Surrogate-model predictions (not calculations).

With ML-r2SCAN+rVV10, we obtain for Na2Li4Sc3Ag3Br18 [No. 225] a hole mass of 2.40 m_e.